Predictions of a model fitted to DFT for known or invented materials (not first-principles results).

| compound | space group | functional | result |
|---|---|---|---|
| triclinic PbZnBP2O9 | P-1 | ML-DFT (r2SCAN) | effective mass of holes 5.6 mₑ |
| trigonal GaInAsSe | P3m1 | ML-r2SCAN+rVV10 | effective mass of holes 0.36 mₑ |
| monoclinic C10H6Cl2N2S2 | P21 | ML-r2SCAN+rVV10 | effective mass of holes 5.7 mₑ |
| Nd2Se3 | Pnma | ML-DFT (r2SCAN) | effective mass of holes 0.70 mₑ |
| monoclinic C6H6N2O8U | Pc | ML-r2SCAN+rVV10 | effective mass of holes 11.5 mₑ |
| monoclinic disodium diuranate (Na2U2O7) | C2/m | ML-DFT (r2SCAN) | effective mass of holes 2.89 mₑ |
| monoclinic GeLuF5 | C2/c | ML-DFT (r2SCAN) | effective mass of holes 3.6 mₑ |
| trigonal sodium hexafluorohafnate(IV) (Na2HfF6) | P-3m1 | ML-DFT (r2SCAN) | effective mass of holes 5.8 mₑ |
| Ba2Ca8AsHPdN4 | I-4 | ML-DFT (r2SCAN) | effective mass of holes 2.18 mₑ |
| tetragonal ordered Mg0.5Hg0.25Zn0.25Te | I-4 | ML-r2SCAN+rVV10 | effective mass of holes 0.71 mₑ |
| monoclinic Zn2RuCl6 | C2/m | ML-r2SCAN+rVV10 | effective mass of holes 5.3 mₑ |
| monoclinic LaTa2NbN6 | Cm | an ML model of a calculation of effective masses (r2SCAN on HSE06's structure, without spin-orbit coupling) | average effective mass of holes 1.12 mₑ |
| monoclinic cerous phosphate (CePO4) | P21 | ML-DFT (r2SCAN) | effective mass of holes 47 mₑ |
| monoclinic Ga4Ti7O20 | C2/m | ML-DFT (r2SCAN) | effective mass of holes 4.3 mₑ |
| monoclinic MgVO2(AsO4) | P21/c | ML-DFT (r2SCAN) | effective mass of holes 5.8 mₑ |
| monoclinic C10H18O2 | P21 | ML-r2SCAN+rVV10 | effective mass of holes 10.1 mₑ |
| orthorhombic BaMgSnO4 | Imma | ML-DFT (r2SCAN) | effective mass of holes 2.36 mₑ |
| monoclinic Sr2Si5N8 | Cc | ML-r2SCAN+rVV10 | effective mass of holes 2.33 mₑ |
| tetragonal neodymium hafnium oxide (Nd2Hf2O7) | P41212 | ML-DFT (r2SCAN) | effective mass of holes 6.6 mₑ |
| monoclinic LiAgZrSe3 | P21/m | ML-DFT (r2SCAN) | effective mass of holes 0.69 mₑ |
| rhombohedral CeOCl2 | R3m | ML-r2SCAN+rVV10 | effective mass of holes 2.44 mₑ |
| triclinic O28H18N6 | P-1 | ML-r2SCAN+rVV10 | effective mass of holes 34 mₑ |
| monoclinic Ca2MgVP3O13 | P21 | ML-DFT (r2SCAN) | effective mass of holes 10.0 mₑ |
| rhombohedral CrSi3N3H6S6 | R-3 | ML-r2SCAN+rVV10 | effective mass of holes 3.7 mₑ |
| Cs10O3I4 | I4/mmm | ML-r2SCAN+rVV10 | effective mass of holes 1.74 mₑ |
| triclinic C14H12Pu4O3 | P-1 | ML-r2SCAN+rVV10 | effective mass of holes 25.7 mₑ |
| triclinic Rb4TaSe5S3 | P-1 | ML-r2SCAN+rVV10 | effective mass of holes 5.0 mₑ |
| cubic RaSrMgWO6 | F-43m | ML-DFT (r2SCAN) | effective mass of holes 2.14 mₑ |
| monoclinic Ag3SnF7 | Cm | ML-r2SCAN+U | effective mass of holes 12.3 mₑ |
| FeIn2SiSe6 | C2 | ML-r2SCAN+rVV10 | effective mass of holes 5.6 mₑ |
| monoclinic RbTlS5 | Cm | ML-r2SCAN+rVV10 | effective mass of holes 1.69 mₑ |
| tetragonal Cs24Cr7MoO28 | I-42m | ML-r2SCAN+U | effective mass of holes 24.4 mₑ |